Task: estimate the ML-r2SCAN+rVV10 with HSE06 band edges result for Eu on the Cd site (Eu_Cd) in tetragonal Cd4TeSe2S (space group No. 121) (at the chemical potential limit most favorable to the defect) (remark: further charges may be stable).
Answer: defect formation energy at mid-gap 1.25 eV